Approximate values from a learned model for known or invented materials (not calculations)

We ran ML-HSE on SnCsO3 (space group P63cm) (remark: without LO-TO splitting) and found that its highest Γ-point phonon frequency is 775 cm⁻¹.
We ran ML-r²SCAN on La3BS6 (space group Cmc21) (remark: without LO-TO splitting) and found that its highest Γ-point phonon frequency is 586 cm⁻¹.
When KMn(CO3)2 (space group P-1) is calculated with ML-r2SCAN+U (remark: without LO-TO splitting), the highest Γ-point phonon frequency is 1505 cm⁻¹.
We ran ML-r²SCAN on Li3RuH7 (space group P-4n2) (remark: without LO-TO splitting) and found that its highest Γ-point phonon frequency is 2155 cm⁻¹.
When Ba2GdScSe5 (space group C2/m) is calculated with ML-r2SCAN+rVV10 (remark: without LO-TO splitting), the highest Γ-point phonon frequency is 257 cm⁻¹.
When PbGdAsO4 (space group P-1) is calculated with ML-r²SCAN (remark: without LO-TO splitting), the highest Γ-point phonon frequency is 756 cm⁻¹.
When Ba6Ta4V3CrO22 (space group P2/c) is calculated with ML-r²SCAN (remark: without LO-TO splitting), the highest Γ-point phonon frequency is 819 cm⁻¹.
We ran ML-r²SCAN on Te3SO12 (space group P-1) (remark: without LO-TO splitting) and found that its highest Γ-point phonon frequency is 1074 cm⁻¹.
We ran ML-r2SCAN+rVV10 on As2S3 (space group P42/m) (remark: without LO-TO splitting) and found that its highest Γ-point phonon frequency is 400 cm⁻¹.
We ran ML-r2SCAN+U on MnV2O6 (space group C2/m) (remark: without LO-TO splitting) and found that its highest Γ-point phonon frequency is 885 cm⁻¹.
When Na3Sr2UO6 (space group C2/m) is calculated with ML-r2SCAN+U (remark: without LO-TO splitting), the highest Γ-point phonon frequency is 572 cm⁻¹.
We ran ML-r2SCAN+U on K3Rb3Mn2F14 (space group P-3m1) (remark: without LO-TO splitting) and found that its highest Γ-point phonon frequency is 646 cm⁻¹.
When CaTb3HgH3S8 (space group R-3) is calculated with ML-r²SCAN (remark: without LO-TO splitting), the highest Γ-point phonon frequency is 2207 cm⁻¹.
We ran ML-r2SCAN+rVV10 on TlYSe2 (space group R-3m) (remark: without LO-TO splitting) and found that its highest Γ-point phonon frequency is 192 cm⁻¹.
When Ca2Sc2O5 (space group R-3m) is calculated with ML-r2SCAN+rVV10 (remark: without LO-TO splitting), the highest Γ-point phonon frequency is 681 cm⁻¹.
When Mg2Mn3MoWO10 (space group P1) is calculated with ML-r2SCAN+U (remark: without LO-TO splitting), the highest Γ-point phonon frequency is 768 cm⁻¹.
When CaCr2Te2Se2 (space group P-3) is calculated with ML-r2SCAN+rVV10 (remark: without LO-TO splitting), the highest Γ-point phonon frequency is 266 cm⁻¹.
We ran ML-r²SCAN on K4Rb2CrCl12 (space group I-4m2) (remark: without LO-TO splitting) and found that its highest Γ-point phonon frequency is 330 cm⁻¹.
We ran ML-r2SCAN+U on BaMnBiO6 (space group P312) (remark: without LO-TO splitting) and found that its highest Γ-point phonon frequency is 634 cm⁻¹.
We ran ML-r²SCAN on BaCu4Te3 (space group P1) (remark: without LO-TO splitting) and found that its highest Γ-point phonon frequency is 180 cm⁻¹.
We ran ML-r2SCAN+U+rVV10 on RbKUCl6 (space group P-31c) (remark: without LO-TO splitting) and found that its highest Γ-point phonon frequency is 292 cm⁻¹.
We ran ML-r²SCAN on Tl3InSb2Te2Se4 (space group P-1) (remark: without LO-TO splitting) and found that its highest Γ-point phonon frequency is 195 cm⁻¹.
When Mn4Ta6N12S (space group I-43m) is calculated with ML-r²SCAN (remark: without LO-TO splitting), the highest Γ-point phonon frequency is 865 cm⁻¹.
We ran ML-r2SCAN+U on CoSb2O6 (space group P-31m) (remark: without LO-TO splitting) and found that its highest Γ-point phonon frequency is 677 cm⁻¹.
When MgSr3Sc2Ta2O12 (space group P-1) is calculated with ML-r²SCAN (remark: without LO-TO splitting), the highest Γ-point phonon frequency is 843 cm⁻¹.
When OsGeO4 (space group P2/c) is calculated with ML-r²SCAN (remark: without LO-TO splitting), the highest Γ-point phonon frequency is 797 cm⁻¹.
We ran ML-r2SCAN+U on GaCr2FeO6 (space group R3) (remark: without LO-TO splitting) and found that its highest Γ-point phonon frequency is 679 cm⁻¹.
We ran ML-r2SCAN+U+rVV10 on MnS2O6F2 (space group P-3) (remark: without LO-TO splitting) and found that its highest Γ-point phonon frequency is 1250 cm⁻¹.
When YTaMn3Nb2C7 (space group R-3m) is calculated with ML-r²SCAN (remark: without LO-TO splitting), the highest Γ-point phonon frequency is 768 cm⁻¹.
When Cu4SnGeO8 (space group I41/a) is calculated with ML-r²SCAN (remark: without LO-TO splitting), the highest Γ-point phonon frequency is 736 cm⁻¹.
We ran ML-r²SCAN on C4H8Br2O2Zn (space group P21/c) (remark: without LO-TO splitting) and found that its highest Γ-point phonon frequency is 3247 cm⁻¹.
We ran ML-r²SCAN on Sr4RuO6 (space group R-3c) (remark: without LO-TO splitting) and found that its highest Γ-point phonon frequency is 572 cm⁻¹.